Machine-learning estimates for real and hypothetical materials (not first-principles results):

intermetallic Ti2RePt (P-6m2), (11-24) surface; ML-r2SCAN+rVV10; work function: 4.10 eV
Sc3Cu3Te2P6O7 (P212121), (021) surface; ML-DFT-r2SCAN; surface energy: 0.62 J/m2
a-Ga–Te–Se (11 at.% Ga, 37 at.% Te and 52 at.% Se); ML-r2SCAN+rVV10 (remark: a learned potential made the glass); formation energy: -0.09 eV/atom
ordered Cs2.5K0.5Bi (P-6m2); ML-DFT-r2SCAN (remark: without LO-TO splitting); highest zone-center phonon: 120 cm-1
Pnma SrNbO3(010) on R-3 CaSnF6(01-12); ML-r2SCAN+rVV10 with HSE06 band edges (remark: this method failed a lab check); electron barrier: 0.68 eV
intermetallic ZrGaPtSn (I-4m2); ML-DFT-r2SCAN; formation energy: -0.64 eV/atom
Ru (P63/mmc), dilute solid solution of zirconium; ML-DFT-r2SCAN; heat of solution from its element: -0.27 eV
calcium iridium vanadium oxide (CaIrVO6) (C2/c); ML-DFT-HSE06; estimated band gap: 1.61 eV
intermetallic Hf2Pt (Pnma), interchange of one Pt atom and one Hf atom, charge: 0; ML-DFT-r2SCAN; energy to exchange two nearby atoms: 2.78 eV
Ti2Pd on InAlP2(110); ML-DFT-r2SCAN; interface energy: -0.02 J/m²
lead titanium oxide (PbTiO4) (P2/c); ML-DFT-r2SCAN; electron effective mass: 0.78 m_e
zinc beryllium telluride (ZnBe3Te4) (P-4m2), Be-on-Zn antisite defect (Be_Zn); ML-r2SCAN with HSE06 band edges (remark: further charges may be stable); transition level above valence band (+1/0): 0.01 eV
Re (0001) bonded to ZrC (110) (rock salt structure); ML-r2SCAN+rVV10 (remark: this method failed a lab check); work of separation: 4.88 J/m²
NaHg2O2Cl (P21/c), temperature: 300; ML-DFT-r2SCAN; mean lattice thermal conductivity with one isotope of each element at 300 K by the Boltzmann equation in r2SCAN: 1.17 W/(m K)
rhombohedral Al2O3 (01-12) with an orthorhombic Ge2ON2 (100) overlayer, fit 2; ML-r2SCAN+rVV10 (remark: this method failed a lab check); work of separation: 2.47 J/m²
rhombohedral Tl2O (0001) covered by L12 Ni3Si (111); ML-r2SCAN+rVV10 with HSE06 band edges (remark: this method failed a lab check); electron barrier: -0.25 eV
intermetallic ZnHf4 (I4/m); ML-DFT-r2SCAN; bulk modulus: 110 GPa
Zr2Ta5V8Zn4 (Immm), (110) surface; ML-BEEF-vdW, on RPBE's structures; adsorption energy of H by BEEF-vdW: -0.96 eV
intermetallic ScRhPdBi2 (I-4m2), neutral Bi vacancy (V_Bi), Bi-rich chemical potentials; ML-DFT-r2SCAN; formation energy: 1.77 eV
Si39C41 (I-4); ML-DFT-r2SCAN; estimated band gap: 1.92 eV
intermetallic LaAgSn3 (I4mm); ML-DFT-r2SCAN; estimated band gap: 0.00 eV
sodium calcium lanthanum selenide (NaCa2LaSe4) (P2/m); ML-r2SCAN+rVV10; electron effective mass: 0.50 m_e
Ca0.5Pb0.5Zr0.5Sn0.5O3/PbHfO3 heterojunction on a (001) BaSn0.5Ge0.5O3 substrate; an ML model of a dielectric-dependent hybrid + spin-orbit coupling (remark: this method failed a lab check); electron barrier from the first layer into the second: -1.26 eV
Sr8Mn4Cu3Si16Pt9 (P3m1); ML-DFT-r2SCAN; formation energy: -0.73 eV/atom